Estimates, from a fitted model

# ML-estimated Debye temperature θ_D [K]
CuTe3.95Ir2S0.05 161
Rb₀.₇Cs₀.₃ 49.3
Sr₃Al₂As₃Pd₂Pt₃ 219
LaSi2Bi4Rh 176
LaPtSn2 224
Tm₃Bi₄Pt₃ (I4̄3d) 185
PtSb₁.₈₅Ga₀.₁₅ 252
Co0.04Mn0.96 433
Bi₁.₉In₀.₁Rh₃.₅S₂ 207
La3Fe4Ge4 299
LiYbCu₄ 264
Ba₀.₉Eu₀.₁Yb₂Se₄ 201
Fe₀.₉₆Sm₀.₀₄Te₂ 323
SnPdRh₂ 285
LaRhMn 180
CaCuO 400